Estimates, from a fitted model

For each compound: ML-estimated enthalpy of formation from the elements [eV/atom]; ML-estimated tensile modulus [gigapascals]
FInTe: -1.4 37.3
CuH6O7Se: -1.0 44.9
Pt2SnTb: -1.0 134
F12NiRb2RuTi: -2.8 51
Fe3N2: -0.16 236
Au2BaF11Y: -2.6 30.8
Ca1.2Zn1.8N2: -0.62 195
PPt: -0.57 157
Fe2C3: 0.18 312
K2SnS3 [Cmc21]: -1.1 23.2
DyOs2 [P63/mmc]: -0.29 207
KLaO6Ru2: -2.0 161
Cs2LiGdCl6: -2.5 29.0
MnPt2Sb3: -0.48 116
K3BF6: -3.1 31.3
As5Cu2: -0.05 93
CdCu: -0.04 76
KN2: -0.14 27.6
Br3FeO9: -0.25 44.8
PdB4: -0.14 310
Cs3P: -0.39 13.6
Ag8Ni3Se13Sn3: -0.28 39.3
CuGe2: 0.02 104
H2Li: -0.28 51